Machine-learning estimates, not calculations

According to ML-predicted r2SCAN+rVV10, the Ti3Ge (101)/FeP2 (001) interface (remark: this method failed a lab check: work of separation) has a work of separation of 4.42 J/m2. According to ML-predicted r2SCAN+rVV10, the ZrB2 (0001)/hexagonal GaN (11-20) interface (remark: this method failed a lab check: work of separation) has a work of separation of 3.46 J/m2. According to ML-predicted r2SCAN+rVV10, the YNi2 (110)/Cu3Au (110) interface has a work of separation of 3.76 J/m2. According to ML-predicted r2SCAN+rVV10, the Ni3C (01-12)/InBi (102) interface has a work of separation of 2.37 J/m2. According to ML-predicted r2SCAN+rVV10, the CaAgP (10-10)/Mg2Sn (111) interface has a work of separation of 1.35 J/m2. At the ML-predicted r2SCAN+rVV10 level, the BaMoO3 (111)/NaBiO3 (0001) interface (remark: this method failed a lab check: work of separation) shows a work of separation of 6.33 J/m2. At the ML-predicted r2SCAN+rVV10 level, the CoAl (100)/YSe (100) interface shows a work of separation of 2.89 J/m2. According to ML-predicted r2SCAN+rVV10, P63/mmc Be(0001) on R-3m TlBiS2(0001) (remark: this method failed a lab check: work of separation) has a work of separation of 0.41 J/m2. At the ML-predicted r2SCAN+rVV10 level, P4132 Ta3Al2C(110) on P6222 TaGe2(10-10) shows a work of separation of 3.71 J/m2. According to ML-predicted r2SCAN+rVV10, the YB2 (10-11)/Ti3Al (0001) interface has a work of separation of 3.45 J/m2. According to ML-predicted r2SCAN+rVV10, Fm-3m Pd(111) on Fd-3m MgCu2(100) has a work of separation of 3.45 J/m2. At the ML-predicted r2SCAN+rVV10 level, the Bi2Ir2O7 (100)/Nb3Se4 (10-10) interface shows a work of separation of 2.24 J/m2.